# Estimates from a network trained on simulations for known or invented materials (not simulated directly)

Formula	Space group	Case	Theory	Remark	Result
V2Si2O7	P-1	-	ML-r²SCAN+rVV10	-	volumetric mass density 3.8 g/cm3
ScAuCo4	F-43m	-	ML-r2SCAN meta-GGA	-	reflectance at 650 nm 63 %
La3CuAl3	C2/m	-	ML-r2SCAN meta-GGA	-	reflectance at 650 nm 58 %
Ba2CrVO6	P2_1/c	-	ML-r²SCAN+U	-	separation of the two highest valence bands in the VBM spin channel 0.01 eV
Ba2SrMn4AgO12	P-1	-	ML-r²SCAN+U	-	separation between the lowest conduction band and the next one of the same spin 0.1 eV
NaScF4 (sodium scandium tetrafluoride)	I4_1/a	-	ML-r²SCAN + spin-orbit coupling	-	spin-orbit-induced spin splitting in the valence band 0.0 meV
CoGa3 in contact with Si(110)	-	-	ML-r²SCAN with HSE06 band edges	this method failed a lab check	p-type SBH 0.5 eV
Ba5HfNi4	P4/mmm	-	ML-r2SCAN meta-GGA	-	width of the photon-energy range with hyperbolic dispersion 0.00 eV
PbMn2Bi4O12	C2	-	ML-r²SCAN+U	-	Debye temperature θ_D 319 K
Si3Pd4Pt2W15	P4mm	-	ML-r2SCAN meta-GGA	-	C11 486 GPa
YAuN2	P-42_1m	Au vacancy (V(Au))	ML-r²SCAN+rVV10 with HSE06 band edges	further charges may be stable	acceptor level (0/-) below E_c 0.8 eV
CeCr2Ga20	Fd-3m	-	ML-r2SCAN meta-GGA	-	reflectance at 633 nm 71 %